Q: What does ML-r2SCAN give for Zn<sub>6</sub>Au<sub>3</sub>In<sub>2</sub> in C2/m, no. 12?
A: The reflectance at 450 nm is 78.4 %.

Q: What does ML-r2SCAN give for La<sub>2</sub>Sr<sub>3</sub>Au<sub>4</sub>Al in P-4m2, no. 115?
A: The reflectance at 450 nm is 49.6 %.

Task: estimate the ML-r2SCAN result for Au6OSn in C2/m.
Answer: reflectance at 450 nm 50.5 %

Task: estimate the ML-r2SCAN result for CuSnSb<sub>2</sub> in Pmn2<sub>1</sub>, no. 31.
Answer: reflectance at 450 nm 46.0 %

Q: What does ML-r2SCAN give for Sr<sub>2</sub>CuGa<sub>7</sub> in P-4m2, no. 115?
A: The reflectance at 450 nm is 59.1 %.

Q: What does ML-r2SCAN give for LaNiZn5 in P4/mmm?
A: The reflectance at 450 nm is 59.4 %.

Task: estimate the ML-r2SCAN result for La3Mg13Ga2Pd6 in P-62m.
Answer: reflectance at 450 nm 56.7 %

Q: What does ML-r2SCAN give for ReMo3B2C2 in Amm2?
A: The reflectance at 450 nm is 52.9 %.

Task: estimate the ML-r2SCAN result for Ca2NiAuN in P4/mmm.
Answer: reflectance at 450 nm 46.1 %

Q: What does ML-r2SCAN give for SrMg<sub>4</sub>Cu in P-62m, no. 189?
A: The reflectance at 450 nm is 72.1 %.

Task: estimate the ML-r2SCAN result for ZrNbSi in I4/mmm.
Answer: reflectance at 450 nm 52.0 %

Q: What does ML-r2SCAN give for Y<sub>3</sub>Ge in Pm-3n, no. 223?
A: The reflectance at 450 nm is 46.7 %.

Q: What does ML-r2SCAN give for Y<sub>3</sub>Ni<sub>8</sub>In in R3m, no. 160?
A: The reflectance at 450 nm is 51.3 %.

Q: What does ML-r2SCAN give for Sr<sub>2</sub>Pd<sub>3</sub>ZnSi<sub>4</sub> in P-4m2, no. 115?
A: The reflectance at 450 nm is 43.7 %.

Task: estimate the ML-r2SCAN result for CaHf<sub>3</sub>Ga<sub>20</sub>Tc<sub>4</sub> in P4/mmm, no. 123.
Answer: reflectance at 450 nm 53.8 %

Q: What does ML-r2SCAN give for Hf<sub>2</sub>InMo<sub>2</sub>O<sub>8</sub> in P-3m1, no. 164?
A: The reflectance at 450 nm is 17.8 %.

Q: What does ML-r2SCAN give for Cu<sub>7</sub>Ni<sub>2</sub>Ga<sub>2</sub> in Imm2, no. 44?
A: The reflectance at 450 nm is 55.9 %.

Q: What does ML-r2SCAN give for MgRhPd<sub>2</sub> in Cmcm, no. 63?
A: The reflectance at 450 nm is 59.7 %.

Q: What does ML-r2SCAN give for ScPd3Ga2 in Immm?
A: The reflectance at 450 nm is 47.8 %.

Task: estimate the ML-r2SCAN result for orthorhombic TmCu2Pd6Au15 in Immm.
Answer: reflectance at 450 nm 51.8 %

Task: estimate the ML-r2SCAN result for Dy<sub>5</sub>Lu<sub>5</sub>Hg<sub>4</sub>Bi<sub>2</sub> in I4/mcm, no. 140.
Answer: reflectance at 450 nm 44.4 %

Q: What does ML-r2SCAN give for Y<sub>11</sub>Be<sub>3</sub>Sn<sub>6</sub>Ir<sub>4</sub>Pd in Pmm2, no. 25?
A: The reflectance at 450 nm is 44.6 %.

Task: estimate the ML-r2SCAN result for Zr<sub>2</sub>NiGe<sub>6</sub> in Amm2, no. 38.
Answer: reflectance at 450 nm 54.9 %

Q: What does ML-r2SCAN give for Mg<sub>3</sub>Ni<sub>8</sub>Sn in R3m, no. 160?
A: The reflectance at 450 nm is 51.3 %.